Formula, Functional, Remark, Result
"P63mc InN(11-20) on F-43m InP(100), fit 2", ML-r2SCAN+rVV10 with HSE06 band edges, -, valence offset (film less substrate) -0.45 eV
TiBP glass (atomic ratio Ti:B:P = 76:9:15), ML-r2SCAN meta-GGA, a learned potential made the glass, density 4.55 g/cm³